Values estimated by a neural network for real and hypothetical materials (not calculations):

Be2Mn2In3Rh5Se16 [P2] by ML-r²SCAN -> maximum atomic magnetic moment μ_max 4.2 μ_B
Ca3 Lu2 Ni12 Pt4 Sc1 Zn2 [Amm2] by ML-r²SCAN -> elastic constant C12 95 GPa
Sr2MnMoO6 [P1] by ML-r²SCAN+U -> E_ZPE 56.4 meV atom⁻¹
strontium gold molybdenum oxide (SrAuMoO₆) [C2] by ML-r²SCAN -> largest spin magnetic moment in an atom-centered sphere 0.37 μ_B
YAl2Zn2 [P4/mbm] by ML-r²SCAN -> P-wave velocity VP 5.48 km s⁻¹
titanium zirconium nitride (Ti₈Zr₅N₁₅) [P-1] by ML-r²SCAN -> −ε1/ε2 at 633 nm 0.18
intermetallic Ca₂MgBi₂ [P2₁/c] by ML-r²SCAN+rVV10 -> estimated volumetric deformation potential of the energy gap 2.42 eV
yttrium palladium ruthenium germanide (YPdRuGe₂) [I-4m2] by ML-r²SCAN -> cohesive energy Ec 5.23 eV atom⁻¹
Au19 Cu3 In3 Rh3 Zn4 [Cmc2₁] by ML-r²SCAN -> lightness (L*) 83.0
yttrium hafnium nitride (YHf₃N₅) [P1] by ML-r²SCAN+rVV10 -> magnetization M 0.000 μB per atom
KAgZr2F11 [P-1] by ML-r²SCAN -> estimated aV (lowest direct gap) 0.33 eV
Ca2 Cl2 O1 [Ibam] by ML-r²SCAN shifted to the HSE06 gap -> direct absorption onset at α = 10 μm⁻¹ 6.92 eV
mercury zinc selenide (HgZn₃Se₄) [P-43m] by ML-r²SCAN+rVV10 -> cohesive energy Ec 2.72 eV atom⁻¹
Na2Ge2BPb2O8 [P-3] by ML-r²SCAN+U -> vibrational contribution to the free energy at 1000 K -255 meV atom⁻¹
calcium magnesium selenide (Ca₄MgSe₅) [R3m] by ML-HSE -> electronic polarizability αe 33.9 Å³ per formula unit
Ti₂₆.₇Te₆.₇O₆₆.₇ glass by ML-r²SCAN with HSE06's shift (remark: a learned potential made the glass; this method failed a lab check) -> RI at 633 nm 2.364
intermetallic Zr₄Zn₃Mo₄Rh [I4mm] by ML-r²SCAN -> ε2^inter(1.5 eV) 30.0
barium zinc bismuth nitride (Ba₂ZnBiN) [P2₁/m] by ML-r²SCAN+rVV10 and r²SCAN -> hole Fröhlich coupling constant 0.72
P4/mbm Ta₃B₂(100)/Pmc2₁ ScAlN₂(010) [wurtzite (10-10)] by ML-r²SCAN+rVV10 -> closest atomic contact across the interface 2.02 Å
Sr6ScCu3B4Ru6 [P2/m] by ML-r²SCAN -> ε2^inter(0.5 eV) 52
cesium lanthanum oxide (CsLaO₂) [R-3] by ML-r²SCAN -> average LO phonon energy 52.6 meV
As1 Ga1 S1 Zn1 [R3m] by ML-r²SCAN -> electron-polaron binding energy Eb 8 meV
intermetallic Sr₃Cr₄Ga₄ [I-43m] by ML-r²SCAN -> ε2^inter(1.25 eV) 23.3
Ag1 O2 Se1 [P2/c] by ML-r²SCAN+SOC -> spin-orbit-induced spin splitting in the valence band 0.00 meV